Ca2(BO3)F (Pnma) by ML-r2SCAN meta-GGA -> largest gap in the vibrational density of states (VDOS) 285 cm⁻¹